Provenance: each value below was estimated by a machine-learned model emulating the named method, and none was calculated or measured. Some random noise has been added.

If estimated hybrid DFT (HSE06) is used for Fe on Zr's site next to interstitial B in monoclinic ZrO2 (P21/c), the resulting binding energy Eb (energy cost of separating the pair) for neutral defects is 5.67 eV.
The estimated hybrid DFT (HSE06) number for the binding energy E_b for neutral defects (isolated defects minus complex) of a defect pair of the Nb interstitial and the Cu interstitial (Nb_i–Cu_i) in zincblende SiGe (alloy in an ordered configuration) is 0.7 eV.
For Ru on Si's site next to interstitial Al in zinc-blende SiGe (F-43m, an ordered alloy), the estimated hybrid DFT (HSE06) complex binding energy (positive means attraction) for neutral pair from neutral constituents is 2.59 eV.
Checked the estimated hybrid DFT (HSE06) stepwise interstitial binding energy for the complex formed when zinc at an interstitial site joins the dopant-decorated vacancy P3V in diamond-cubic Ge (remark: all defects neutral) and got 4.5 eV.
For a vacant site bordered by three S in substitutional positions in diamond-cubic Ge after capturing an interstitial cobalt atom (remark: all defects neutral), the incremental interstitial binding energy at the estimated hybrid DFT (HSE06) level of theory is 2.1 eV.
Within the estimated hybrid DFT (HSE06) approximation, the vacancy-dopant cluster binding energy (amount by which the neutral cluster lies below all its isolated neutral parts) for the TeAl3V complex in diamond cubic Si (Fd-3m) takes the value 6.08 eV.
In the case of the Sn_Si substitutional defect where Y meets Si (111) (remark: an idealized interface), the dopant segregation energy (best interface site relative to the semiconductor interior, negative if the interface is preferred) from estimated DFT (r2SCAN) is about -0.8 eV.
Q: What is the estimated DFT (r2SCAN) segregation energy for substitutional indium placed at the a-In0.9P0.1O1.6-on-Si (001) interface (remark: an idealized interface; a learned potential made the glass)? A: -0.17 eV.
Our estimated DFT (r2SCAN) estimate of the segregation energy (energy change on moving the dopant from inside the semiconductor to its most stable interface site) for nitrogen occupying one Si site at the plane of contact between VIr and Si (001) (remark: an idealized interface) is -3.5 eV.
In this work, the interfacial work of separation (both surfaces relaxed, impurity retained by the one that binds it more strongly) for Mo (110) deposited over fluorine at a coverage of 0.14 ML on NbC (001) (remark: this method has passed no lab check, and failed one on pairs that react) at the estimated r2SCAN+rVV10 level is 2.5 J/m^2.
Density functional theory with estimated r2SCAN+rVV10 puts the relaxed interfacial work of separation for Sn (100) in contact with rock salt-type TaN (001) across an interface containing manganese at a coverage of 1.20 ML (remark: this method has passed no lab check, and failed one on pairs that react) at 4.6 J/m^2.
The entry for the V_S–Te_S complex in molybdenite (MoS2) (#194) records the estimated hybrid DFT (HSE06) E_bind for neutral pair from neutral constituents (energy cost of separating the pair) as about 0.6 eV.
Question: For the bromine-on-Se substitution and the beryllium-on-W substitution in adjacent positions in the 1L WSe2 lattice (remark: all defects neutral), what is the binding energy in estimated hybrid DFT (HSE06)? Answer: about 2.6 eV.
The value we adopt for the estimated r2SCAN+rVV10 relaxed work of separation (cost per unit area of detaching the film, with the impurity on the more favourable face) of Sn (100) in contact with AlF3 (01-12) across an interface containing 1.10 ML of magnesium (remark: this method failed a lab check: a work of adhesion's change between two substrates) is about 0.7 J/m^2.
